Predictions of a model fitted to DFT for known or invented materials (not first-principles results):

ordered Hg0.25Cd0.75Te in I-42m, no. 121, hydrogen at an interstitial site by ML-DFT-HSE06 (remark: further charges may be stable) => (+/0) charge transition level above the VBM 1.14 eV